## ordered Ga0.5Al0.5I2 in Pnna, #52
ML-r²SCAN+rVV10 and HSE06 results
static dielectric constant: 12.2

## Cu4As7PH48 in Pmm2
ML-r²SCAN+rVV10 and HSE06 results
static dielectric constant: 4.80

## CuInSTe in I212121, #24
ML-HSEsol results
static dielectric constant: 11.8

## NaAlO2 in R-3m
ML-r2SCAN results
static dielectric constant: 8.2

## VZn2Si4PO12 in P-1
ML-r²SCAN+U and HSE06 results
static dielectric constant: 6.26

## dibarium germanate in Pnma, #62
ML-r²SCAN0 results
static dielectric constant: 15.9

## KO2Y in C2/c, #15
ML-r2SCAN results
static dielectric constant: 13.4

## Ca12O32V7W in P1, #1
ML-r²SCAN, with HSE06's ε∞ results
static dielectric constant: 13.5